Predictions of a model fitted to DFT (not first-principles results).

Calculations on amorphous Y54Si34Sc7Mg5 oxide with an ML model of a learned potential yield a specific mass of 4.17 g/cm³.